Estimates, from a fitted model

Columns: ML-estimated longitudinal sound velocity [m/s]; ML-estimated Young's modulus [GPa]
PtLuAs: 4021 140
Gd<sub>0.05</sub>Nd<sub>0.95</sub>ScO<sub>3</sub>: 6850 220
Ca<sub>1.79</sub>Sr<sub>0.21</sub>RuO<sub>4</sub>: 6339 130
PbLuTe<sub>3</sub>: 2840 51
Na<sub>1.56</sub>Ca<sub>0.09</sub>Al<sub>0.44</sub>Si<sub>2.91</sub>O<sub>8</sub>: 6630 90
Y0.82Zr0.18Si2: 6216 150
Sc<sub>2</sub>Se<sub>3</sub>: 4568 80
CrGeS<sub>3</sub>: 4408 62
TiCuSO: 5885 130
NiNb<sub>2</sub>C: 6257 240
Eu<sub>2</sub>CaCl<sub>6</sub>: 3839 41
PdMnAs: 4117 64
Ge<sub>0.92</sub>Sn<sub>0.08</sub>Sb<sub>6</sub>Te<sub>10</sub>: 3027 48
Fe<sub>2.3</sub>Mn<sub>0.7</sub>Sn<sub>0.75</sub>Sb<sub>0.25</sub>: 4718 150
Ba<sub>0.92</sub>Ni<sub>4</sub>Sb<sub>4.14</sub>Sn<sub>7.86</sub>: 4175 110
Fe<sub>3</sub>Ni<sub>9</sub>Ce<sub>2</sub>P<sub>7</sub>: 5953 210
CuGa<sub>3</sub>H<sub>11</sub>N: 3470 22
Sc<sub>0.1</sub>In<sub>0.9</sub>GeO<sub>3</sub>: 5957 140
Ga<sub>2</sub>S<sub>2</sub>Se<sub>3</sub>Zr: 3712 52
O<sub>7</sub>As<sub>4</sub>: 3408 36
Na<sub>0.15</sub>Li<sub>0.85</sub>F: 6786 100
IrAgV<sub>6</sub>Sr<sub>6</sub>O<sub>23</sub>: 5091 90
hexagonal Mg<sub>0.2</sub>Mn<sub>0.871</sub>Ag<sub>0.02</sub>Zn<sub>0.009</sub>Te (P6<sub>3</sub>/mmc): 3508 45
KLiO: 5396 51